According to ML-r2SCAN+rVV10, amorphous (TeO2)0.667(Nb2O5)0.273(B2O3)0.06 (remark: a learned potential made the glass) has a volumetric mass density of 4.9 g cm⁻³.
According to ML-r2SCAN+rVV10, amorphous (SnO2)0.508(GeO2)0.286(ZnO)0.148(Al2O3)0.058 (remark: a learned potential made the glass) has a volumetric mass density of 5.6 g cm⁻³.
According to ML-r2SCAN meta-GGA, amorphous Ni62Si35Ti3 (remark: a learned potential made the glass) has a volumetric mass density of 7.0 g cm⁻³.
According to ML-r2SCAN+rVV10, amorphous (BaO)0.468(SiO2)0.363(Al2O3)0.17 (remark: a learned potential made the glass) has a volumetric mass density of 4.0 g cm⁻³.
At the ML-r2SCAN meta-GGA level, amorphous Co95Zr5 (remark: a learned potential made the glass) shows a volumetric mass density of 8.8 g cm⁻³.
At the ML-r2SCAN+rVV10 level, amorphous La0.52Hf0.48O1.613N0.085 (remark: a learned potential made the glass) shows a volumetric mass density of 7.7 g cm⁻³.
At the ML-r2SCAN+rVV10 level, amorphous (SnO2)0.753(Ga2O3)0.129(Al2O3)0.047(BaO)0.071 (remark: a learned potential made the glass) shows a volumetric mass density of 6.1 g cm⁻³.
According to ML-r2SCAN meta-GGA, amorphous Y41B46P13 (remark: a learned potential made the glass) has a volumetric mass density of 4.4 g cm⁻³.
According to ML-r2SCAN+rVV10, amorphous Ta64Y36 oxide (remark: a learned potential made the glass) has a volumetric mass density of 7.2 g cm⁻³.
According to ML-r2SCAN+rVV10, amorphous (ZrO2)0.621(Lu2O3)0.149(HfO2)0.23 (remark: a learned potential made the glass) has a volumetric mass density of 7.3 g cm⁻³.
According to ML-r2SCAN+rVV10, amorphous In64Sb9Se27 (remark: a learned potential made the glass) has a volumetric mass density of 6.2 g cm⁻³.
According to ML-r2SCAN+rVV10, amorphous Sn48Zn39Ga13 oxide (remark: a learned potential made the glass) has a volumetric mass density of 6.2 g cm⁻³.
According to ML-r2SCAN+rVV10, amorphous (ZrO2)0.639(Al2O3)0.205(HfO2)0.157 (remark: a learned potential made the glass) has a volumetric mass density of 5.5 g cm⁻³.
According to ML-r2SCAN+rVV10, amorphous (TiO2)0.742(La2O3)0.182(Nb2O5)0.075 (remark: a learned potential made the glass) has a volumetric mass density of 4.9 g cm⁻³.
According to ML-r2SCAN+rVV10, amorphous Zr0.89Al0.11O1.667N0.185 (remark: a learned potential made the glass) has a volumetric mass density of 5.3 g cm⁻³.
According to ML-r2SCAN+rVV10, amorphous Hf67La33 oxynitride with 35% N (remark: a learned potential made the glass) has a volumetric mass density of 8.5 g cm⁻³.